Machine-learning estimates, not calculations

compound, method, remark, result
P4/mmm TaRu(110) on Fm-3m Li2Te(110), ML-predicted r²SCAN+rVV10, this method failed a lab check: work of separation, work of interfacial separation 1.39 J m⁻²
LaSb(100)/Zr(0001) interface, ML-predicted r²SCAN+rVV10, -, work of interfacial separation 1.98 J m⁻²
HfB12(110)/Fe3Al2Si4(010) interface, ML-predicted r²SCAN+rVV10, -, work of interfacial separation 3.99 J m⁻²
Cmcm ZrSi2(010) on Im-3m Mo(110), ML-predicted r²SCAN+rVV10, -, work of interfacial separation 5.03 J m⁻²
Pb(111) on top of spinel-type MgAl2O4(001), ML-predicted r²SCAN+rVV10, this method failed a lab check: a work of adhesion's change between two substrates, work of separation (WoS) 0.41 J m⁻²
WN(10-12)/CuBr(110) interface, ML-predicted r²SCAN+rVV10, this method failed a lab check: work of separation, work of interfacial separation 1.7 J m⁻²
CrO2(100)/Mo2GaC(0001) interface, ML-predicted r²SCAN+rVV10, -, work of interfacial separation 3.37 J m⁻²
Pm-3m YbPd(110) on I4/mmm Pt2Si(112), ML-predicted r²SCAN+rVV10, -, work of interfacial separation 2.93 J m⁻²
Au(110)/MnGa(001) interface, ML-predicted r²SCAN+rVV10, -, work of interfacial separation 3.55 J m⁻²
AgCu2PS4(010)/BiCuS2(001) interface, ML-predicted r²SCAN+rVV10, -, work of interfacial separation 0.74 J m⁻²
I41/amd MoB(001) on I23 Bi12SiO20(100), ML-predicted r²SCAN+rVV10, this method failed a lab check: work of separation, work of interfacial separation 1.4 J m⁻²
Tc(0001)/GaAs(111)B interface, ML-predicted r²SCAN+rVV10, this method failed a lab check: work of separation, work of interfacial separation 2.99 J m⁻²
CuInS2(110)/Si(100) interface, ML-predicted r²SCAN+rVV10, -, work of interfacial separation 1.68 J m⁻²
Fe3O4(100)/PbSe(110) interface, ML-predicted r²SCAN+rVV10, this method failed a lab check: work of separation, work of interfacial separation 0.8 J m⁻²
Fd-3m ScNi2(111) on Fm-3m GeTe(111), ML-predicted r²SCAN+rVV10, this method failed a lab check: work of separation, work of interfacial separation 2.78 J m⁻²
TiC(100)/LiAlSi(100) interface, ML-predicted r²SCAN+rVV10, this method failed a lab check: work of separation, work of interfacial separation 2.33 J m⁻²
P63mc AlN(0001)A on P-62m NaO(0001), ML-predicted r²SCAN+rVV10, -, work of interfacial separation 1.75 J m⁻²
PrPt2(111)/NbSe2(0001) interface, ML-predicted r²SCAN+rVV10, -, work of interfacial separation 1.78 J m⁻²
P4/mmm TaRu(111) on P-31c Ti6O(0001), ML-predicted r²SCAN+rVV10, -, work of interfacial separation 5.05 J m⁻²
Cu2GeTe3(010)/NbSb2(001) interface, ML-predicted r²SCAN+rVV10, -, work of interfacial separation 1.54 J m⁻²
LaN(100)/Ta3N5(110) interface, ML-predicted r²SCAN+rVV10, -, work of interfacial separation 1.44 J m⁻²
ScPt3(110)/NbGe2(10-10) interface, ML-predicted r²SCAN+rVV10, -, work of interfacial separation 4.03 J m⁻²
Cu3Au(111)/TbZn(100) interface, ML-predicted r²SCAN+rVV10, -, work of interfacial separation 3.05 J m⁻²
P-6m2 LiPd(10-11) on Fd-3m PrMg2(111), ML-predicted r²SCAN+rVV10, -, work of interfacial separation 1.99 J m⁻²